Estimates, from a fitted model

Columns: ML-estimated volume per atom [Å³ per atom]; ML-estimated Youngs modulus [GPa]; ML-estimated melting point [kelvins]; ML-estimated formation enthalpy [eV per atom]; ML-estimated Debye characteristic temperature [kelvins]
C₈HBrF₅Cs₂, 17.1 11.5 578 -0.90 163
FeHI2, 26 22.2 584 -0.29 138
KScSb₀.₄P₁.₆S₇, 25 31.5 1006 -0.98 240
LuAuO₃, 12.9 167 1753 -2.06 312
KTmCO4, 13.6 87 1533 -2.70 377
C₆F₄H₁₄MnS₂, 10.2 16.1 369 -0.57 270
Na₂CaGeSi₂O₇F₂, 12.6 98 1397 -2.96 517
Ba2FeCuSeO3, 17.5 99 1580 -2.09 297
NdAlGeO₅ [Pbam], 11.7 199 1846 -3.08 532
Sr₁.₆Ca₀.₄OF₂ [C2/m], 16.3 107 1842 -3.79 395
HgIn2O4, 13.7 115 1652 -1.51 296
K₂EuMoPO₈, 16.1 62 1323 -2.66 308
KAgSe4, 28 24.3 704 -0.41 157
TaCl₂O [C2], 20 68 1017 -2.06 218
Li₂ZrSiO₅ [P2₁/c], 10.9 158 1766 -3.16 621
SbAg2Se2, 24 30.7 855 -0.17 149
Pr₈C₇Cl₇, 21 60 1434 -1.49 247
Zn0.93Cu0.07O, 11.8 118 1894 -1.73 414
Nd₃Sb₄P₇, 23 81 1276 -0.73 278
Sr₂CdGe₂O₇, 15.1 92 1678 -2.42 364
Nb5Ga2.05Ge0.95, 16.8 247 2062 -0.39 386
MnK₄BrClO₅, 21 28.6 932 -1.84 236
Ca₀.₀₂₉₇ScMnSr₀.₀₀₀₃O₂ [R-3m], 11.8 170 2124 -2.90 529
GaCuH8C4Cl4, 14.4 13.0 389 -0.34 209
ZrTe₂I₁₂, 43 16.2 605 -0.41 107
CeReGa4, 18.4 147 1525 -0.43 275
NbOBr2.55Cl0.45, 26 26.0 565 -1.56 159
Ge₆H₄O₄N₄Se [P2₁/c], 13.9 59 874 -0.82 317
Er₂O₂Te, 18.7 105 2202 -3.22 268
SmRh₃C, 14.3 169 1742 -0.51 318
Zn₄GeTe₆ [Cc], 29 51 1121 -0.43 206
ScTe₆H₆SeNO₄, 17.7 30.3 645 -0.69 196